Ag2SrBaP2(10-12) (space group P-3m1, no. 164) was studied in ML-r²SCAN+rVV10, where its estimated gap at face equals 0.4 eV.
Within ML-r²SCAN+rVV10 and r²SCAN, CdAg2SiTe2Se2 (space group Fmm2, no. 42) is found to have a strongest infrared line of 383 cm-1.
ZnNiCa2 (space group Amm2, no. 38) was studied in ML-r2SCAN meta-GGA, where its interband ε2 (1 eV) equals 25.
Cs3Zr6Re3S3N20 (space group P-4n2) was studied in ML-r²SCAN+rVV10, where its magnetic moment equals 0.00 μB/atom.
LaYAgAl (space group P4mm) was studied in ML-r2SCAN meta-GGA, where its states at Fermi level equals 0.7 per eV per atom.
Within ML-r²SCAN + SOC, C6H6Au2N4Sn (space group C2/c, no. 15) is found to have a r2SCAN gap with the coupling of 2.0 eV.
Within ML-r2SCAN meta-GGA, Dy2CuTe4O12 (space group P21/c, no. 14) is found to have a distance to the next valence band of its spin of 0.00 eV.
CuTi2YO6 (space group P1, no. 1) was studied in ML-r2SCAN meta-GGA, where its total infrared intensity equals 12712 km/mol.
Within ML-r2SCAN meta-GGA, Au3Y4Ge (space group Pmm2, no. 25) is found to have an interband ε2 (2 eV) of 14.
PbSeS2 (space group P-421m, no. 113) was studied in ML-r²SCAN and r²SCAN+rVV10, where its reflectance below the gap equals 0.27.
CuGaO4B (space group Pmc21, no. 26) was studied in ML-r²SCAN+U shifted to the HSE06 gap, where its onset of direct absorption at 10 per μm equals 4.1 eV.
Within ML-r2SCAN meta-GGA, Y2SiO4Te (space group P21/c, no. 14) is found to have a formation energy with spin-orbit coupling of -3.2 eV/atom.
Cs5TlCl6 (space group C2/m) was studied in ML-r²SCAN+rVV10, where its highest phonon frequency equals 173 cm-1.
Within ML-r2SCAN meta-GGA, Li3MnGaNiPd14 (space group I4/mmm) is found to have a volume of 14 Å³/atom.
Within ML-r²SCAN+U+rVV10, MnSiSO6 (space group P21, no. 4) is found to have a volume of 13 Å³/atom.
Pt3H2Si2 (space group C2/m, no. 12) was studied in ML-r2SCAN meta-GGA, where its transverse sound speed equals 1.9 km/s.
Pnma LaAsTe(100) on R-3m RbLuS2(0001), fit 3 was studied in ML-r²SCAN+rVV10, where its shortest distance across equals 3.0 Å.
Within ML-r²SCAN+rVV10 with HSE06 band edges, R-3m RbTmS2(10-14) on F-43m AlP(110) (remark: 4f levels left out) is found to have a conduction offset (film less substrate) of 0.5 eV.
Ag3NiY4 (space group Pmmm, no. 47) was studied in ML-r2SCAN meta-GGA, where its reflectance (650 nm) equals 50 %.
Within ML-r2SCAN meta-GGA, AmCe4O10 (space group I4/mmm, no. 139) is found to have a cohesive energy of 6.8 eV/atom.
HfCs2O3 (space group Cmcm, no. 63) was studied in ML-r2SCAN meta-GGA, where its mean phonon frequency equals 234 cm-1.
Within ML-r2SCAN meta-GGA, VAlBa2O6 (space group Fm-3m, no. 225) is found to have an estimated least direct gap slope with log volume of -1.7 eV.
Within ML-r²SCAN+rVV10, P63/mmc Zn(0001) on P4/mmm FePt(101) is found to have a contact potential of -0.6 eV.
PdMgZr6 (space group I4/mmm, no. 139) was studied in ML-r2SCAN meta-GGA (remark: probably metallic, and in good metals electrons carry most of the heat), where its minimum lattice thermal conductivity equals 0.68 W/(m K).
Within ML-r2SCAN meta-GGA, Sn10Sr10Rb2K3 (space group C2/m, no. 12) is found to have a lowest plasma frequency of 0.3 eV.
CrScY2S6 (space group P21/c, no. 14) (temp. 300 K) was studied in ML-r2SCAN meta-GGA, where its frequency below which heat is carried (90%) equals 182 cm-1.
HgNi2FeLa8 (space group C2/m, no. 12) was studied in ML-r2SCAN meta-GGA, where its interband ε2 (2 eV) equals 20.
Ga4ZrRb2Se3S4 (space group P-1, no. 2) was studied in ML-HSE06 hybrid DFT, where its estimated least direct gap with spin-orbit coupling equals 1.8 eV.
Within ML-r2SCAN meta-GGA, RuMn2Mo3 (space group P4/mmm, no. 123) is found to have a least unscreened plasma energy over polarisations of 2.9 eV.
Within ML-r²SCAN + SOC, Ba2TeSe (space group Pnma, no. 62) is found to have a conduction spin splitting coefficient α of 0.000 eV Å.
Within ML-HSE06 hybrid DFT, TlSrON (space group Pca21, no. 29) is found to have an estimated least direct gap of 1.4 eV.
MgCoCaSi2 (space group I-4m2, no. 119) was studied in ML-r2SCAN meta-GGA, where its elastic constant (C44) equals 63 GPa.